Estimates from a network trained on simulations for possibly hypothetical materials.

compound & symmetry & system & theory & remark & result \\
\hline
P63/mmc NiAs(10-10) on P-3m1 SrMg2Bi2(0001) & - & - & ML-r²SCAN+rVV10 & this method failed a lab check & work of separation 0.84 J/m² \\
crystalline RuN on amorphous HfSiO4 with 7 O/nm² between them & - & - & ML-DFT (r2SCAN) & a learned potential made the glass & unrelaxed work of separation 1.60 J/m² \\
a-Si$_{27}$Y$_{5.6}$Al$_{4.9}$O$_{48.1}$N$_{14.4}$ & - & - & ML-DFT (r2SCAN) & a learned potential made the glass & static dielectric constant 7.5 \\
AlC$_6$As & #186 & (21-30) face, from the bulk band edges & ML-DFT (r2SCAN) & - & ionization energy 5.93 eV \\
cesium indium antimonide CsInSb$_2$ & #136 & - & ML-hybrid DFT (HSE06) & - & estimated band gap 0.98 eV \\
largely disordered Tc$_3$Pb/a-HfSiO$_4$ & - & - & ML-DFT (r2SCAN) & a learned potential made the glass & unrelaxed work of separation 0.57 J/m² \\
a-Ge$_{28.6}$Y$_9$O$_{45.5}$N$_{16.8}$ & - & - & ML-hybrid DFT (HSE06) & a learned potential made the glass & estimated gap with tail states 3.78 eV \\
In(101) on Al2O3(01−12) (corundum structure) & - & - & ML-r²SCAN+rVV10 with HSE06 band edges & - & electron barrier 3.66 eV \\